Output of a DFT surrogate for real and hypothetical materials (not first-principles results).

ML-DFT-r2SCAN predicts that Hf8MnFeCoCuB4 (P1) has a d ln M/d ln V of 2.43.

ML-r²SCAN+U predicts that Mg2NiTe4O10Br2 (P-1) has a d ln M/d ln V of -0.02.

ML-r²SCAN+U+rVV10 predicts that CH2NiO3 (R-3) has a d ln M/d ln V of -0.01.

ML-DFT-r2SCAN gives Y2ScV6Si6 (I4/mmm) a d ln M/d ln V of 5.46.

ML-DFT-r2SCAN gives Fe3Au (Pmma) a d ln M/d ln V of 0.40.

ML-DFT-r2SCAN predicts that Mn3AlVZn3Co8 (P4mm) has a d ln M/d ln V of 1.07.

ML-DFT-r2SCAN gives Ba4Os6Pd18Cl (I23) a d ln M/d ln V of 2.87.

ML-r²SCAN+U predicts that ZnMnSn2O6 (C2/c) has a d ln M/d ln V of 0.04.

ML-DFT-r2SCAN predicts that Ru3Sn (Cmmm) has a d ln M/d ln V of 5.29.

ML-DFT-r2SCAN gives Eu2O2S (P-3m1) a d ln M/d ln V of 0.12.

ML-r²SCAN+rVV10 gives MnSc7I12 (R-3) a d ln M/d ln V of 0.56.

ML-DFT-r2SCAN predicts that SrCo2Sb2 (I4/mmm) has a d ln M/d ln V of 0.89.

ML-r²SCAN+rVV10 predicts that Sn4Mo4Se3S9 (Pbam) has a d ln M/d ln V of 1.13.

ML-DFT-r2SCAN predicts that Hf5Zr10Mn8Pb6C4 (I4mm) has a d ln M/d ln V of 0.99.

ML-DFT-r2SCAN gives Ru3Ni (P4/mmm) a d ln M/d ln V of 7.91.

ML-r²SCAN+U gives Mg2CoTi3(PO4)6 (P1) a d ln M/d ln V of 0.01.

ML-r²SCAN+U predicts that SbTi2VO6 (P1) has a d ln M/d ln V of 0.19.

ML-DFT-r2SCAN predicts that Ti5Tc4Co2 (Cmcm) has a d ln M/d ln V of 3.79.

ML-r²SCAN+U predicts that Mn4TlO8 (C2/m) has a d ln M/d ln V of 0.17.

ML-r²SCAN+U gives MgMn3Cu4Ag3F22 (I4/mmm) a d ln M/d ln V of 0.10.

ML-DFT-r2SCAN predicts that TiMnCo6Rh11N (P-6m2) has a d ln M/d ln V of 0.73.

ML-DFT-r2SCAN predicts that MnVGa (P-62m) has a d ln M/d ln V of 1.32.

ML-DFT-r2SCAN predicts that ScCu2Al5 (I4/mmm) has a d ln M/d ln V of 1.32.

ML-r²SCAN+U predicts that Fe2HfO5 (P-1) has a d ln M/d ln V of 0.12.